Properties predicted by machine learning for possibly hypothetical materials (not calculations):

crystal; symmetry; theory; ε_inf
Ga2Ca2Li2Te3S3; I212121; ML-r2SCAN and r2SCAN+rVV10; 5.97